Learned estimates of DFT results (not simulated directly).

| Compound | Symmetry | Case | Functional | Result |
|---|---|---|---|---|
| Nb₂Se₂S | P2₁/m | - | ML-r²SCAN | unscreened Drude plasma energy 1.84 eV |
| TiSi₃O₈ | P6̄2m | (101̄0) slab | ML-r²SCAN | estimated E_gap at the surface 2.94 eV |
| Mn₃YN₄ | Cmmm | - | ML-r²SCAN | ferromagnetic stabilization energy relative to the lowest competing magnetic order -109 meV per magnetic atom |
| Fe₃Zn₉Si | P6₃/mmc | - | ML-r²SCAN | ρλ 22.5 ×10⁻¹⁶ Ω m² |
| ordered SiTe₁.₅S₀.₅ | Cm | - | ML-r2SCAN+rVV10 | pressure derivative of the band gap -233 meV/GPa |
| Er₃CuSiS₇ | P6₃ | - | ML-r²SCAN | conduction-band effective mass parallel to the ab plane 0.90 m_e |
| ZnAl₂Te₃S | P1 | - | ML-r2SCAN+rVV10 and r2SCAN | effective e33 along the optimum direction 0.13 C/m² |
| Dy3Ho3Bi2S12 | P-3 | - | ML-r2SCAN shifted to the HSE06 gap | absorption threshold for vertical transitions at α = 1 μm⁻¹ 2.76 eV |